1. Ir(111) on Sr2TiO4(001) (K2NiF4 structure): ML-r²SCAN+rVV10 with HSE06 band edges electron barrier height 1.3 eV
2. Li6Ni5Zn (P-62m), (10-10) surface plane: ML-r2SCAN meta-GGA E_vac − EF 2.9 eV
3. I4/mcm Nb5Ge3(101) on R-3m KYS2(10-14): ML-r²SCAN+rVV10 with HSE06 band edges (remark: this method failed a lab check) electron barrier height 0.5 eV
4. YSbO4 (P2/c): ML-HSE06 hybrid DFT predicted band gap 4.5 eV
5. Os(0001) on top of Nb2C(01−11): ML-r²SCAN+rVV10 (remark: this method failed a lab check) ideal work of separation (W_sep) 4.8 J/m²
6. Zn4CdGa6Sn5P16 (C2/c): ML-r2SCAN meta-GGA electronic contribution to the dielectric constant 11
7. Cs2GdBiO4 (Pmma), (102) surface, from the bulk band edges: ML-r²SCAN+rVV10 ionisation energy 3.7 eV
8. amorphous Si0.6N0.4O2.2 on GaN: ML-r²SCAN with hybrid band edges (remark: a learned potential made the glass; this method failed a lab check) conduction band offset (CBO, Si0.6N0.4O2.2 relative to GaN) 3.0 eV